Predictions of a model fitted to DFT for materials that may not exist

Formula & Symmetry & Case & Method & Remark & Result \\
\hline
Ga3Al3O8 & Cm & - & ML-r²SCAN, quasi-harmonic to first order & - & r2SCAN-calculated average linear thermal expansivity at T = 300 K 4.4 10⁻⁶/K \\
junction between In₀.₁₈₇₅Al₀.₆₂₅Ga₀.₁₈₇₅P and Al₀.₃₁₂₅Ga₀.₆₈₇₅As₀.₀₆₂₅P₀.₉₃₇₅, coherently strained to (001)-oriented InAs₀.₃₁₂₅P₀.₆₈₇₅ & - & - & ML-HSE06 + SOC & this method failed a lab check & ΔEc (Al₀.₃₁₂₅Ga₀.₆₈₇₅As₀.₀₆₂₅P₀.₉₃₇₅ relative to In₀.₁₈₇₅Al₀.₆₂₅Ga₀.₁₈₇₅P) -0.06 eV \\
BaMg₃TiN₄ & Cm & lithium-on-magnesium substitution & ML-r²SCAN with HSE06 band edges & further charges may be stable & ε(0/-1) − Ev 0.60 eV \\
platinum(110)/1L-GeS contact & - & - & ML-r²SCAN+rVV10 & - & Wad (unrelaxed) 3.66 J m-2 \\
CdSb2S3Br2 & C2/m & - & ML-r²SCAN+rVV10 & - & electron effective mass m* 0.42 m₀ \\
amorphous tantalum phosphorus silicon oxide (Ta₀.₃₈P₀.₃₂Si₀.₃O₂.₃₅) & - & - & ML-r²SCAN with HSE06's shift & a learned potential made the glass; this method failed a lab check & estimated Tauc gap 4.99 eV \\
BaY₂(SeO₃)₄ & P1̄ & barium on the yttrium site & ML-DD-RSH-CAM & further charges may be stable & ε(0/-1) − Ev 1.94 eV \\
LaIr2 on ZnO(10-10) & - & - & ML-r²SCAN with HSE06 band edges & this method failed a lab check & electron barrier height -0.17 eV \\
Ti₃Cd₄Cu₈PbSe₂S₁₄ & P1̄ & - & ML-DFT-r2SCAN & without LO-TO splitting & maximum zone-center phonon frequency (no LO-TO splitting) 419 cm⁻¹ \\
S₂TaMo₂N₆ & Cmcm & - & ML-DFT-r2SCAN & - & E_f -0.54 eV atom⁻¹ \\
CaCdFe & P6₃/mmc & neutral missing cadmium atom, Cd-rich regime & ML-r²SCAN+rVV10 & - & formation energy E_f 1.07 eV \\
amorphous Ta₁₇.₇Hf₁₂.₄Si₃.₃O₄₇.₉N₁₈.₆ & - & - & ML-DFT-r2SCAN & a learned potential made the glass & static dielectric constant 20.4 \\
Ba₃CaZn₁₆Cu₃Ni₂ & Cmcm & - & ML-DFT-r2SCAN & - & B0 63 GPa \\
SrCuO₂ & Cmcm & (0 0 1) facet, from the bulk band edges & ML-r²SCAN+U & - & E_vac − E_VBM 4.02 eV \\
Hf₂Ti₄O₉F₆ & Imm2 & - & ML-r²SCAN+U & - & estimated E_gap 3.04 eV \\
ZnAu2O4 & I41/a & (110) surface, from the bulk band edges & ML-DFT-HSE06 & - & E_vac − E_VBM 7.81 eV \\
Cu₆Zn₃As₄S₁₂ & R3 & phosphorus-on-sulfur substitution & ML-DD-RSH-CAM & further charges may be stable & ε(0/-1) − Ev 0.52 eV \\
Y6Te2Se & R-3 & (0001) surface & ML-r²SCAN+rVV10 & - & surface formation energy 1.04 J m-2 \\
amorphous Si53Co33La14 oxide & - & - & ML-r²SCAN+rVV10 & a learned potential made the glass & Young's modulus of elasticity 69 GPa \\
PdH2Se4O14 & P21/c & (30-2) surface, from the bulk band edges & ML-DFT-HSE06 & - & E_vac − E_VBM 8.77 eV \\
BiFeO3 & Pna21 & - & ML-r²SCAN, quasi-harmonic to first order & - & r2SCAN-calculated average linear thermal expansivity at T = 300 K 9.4 10⁻⁶/K \\
CaNiGe & P4/nmm & (1 1 2) facet & an ML model of the study of adsorption in HSE06 (starting from r²SCAN's structures) & - & E_ads(O) from HSE06 -0.96 eV \\
a-BO₁.₂₉N₀.₁₄/1L-MoS₂ interface & - & - & ML-r²SCAN with hybrid band edges & a learned potential made the glass; this method failed a lab check & CBO (B₁O₁.₂₉N₀.₁₄ relative to MoS₂) 3.47 eV \\
a-Hf₀.₇Si₀.₃O₂/1L-WSe₂ interface & - & - & ML-r²SCAN with hybrid band edges & a learned potential made the glass; this method failed a lab check & CBO (Hf₀.₇Si₀.₃O₂ relative to WSe₂) 1.59 eV \\